Q: What does ML-r²SCAN give for ZrRh3B [Pm-3m]?
A: The θ_Debye is 451 K.

Task: estimate the ML-r²SCAN result for La2Ti4Mn4NbVRh4 [R-3m].
Answer: θ_Debye 312 K